Co2NiGaSn2 (Cmmm)
functional: ML-HSE06
predicted band gap: 0.00 eV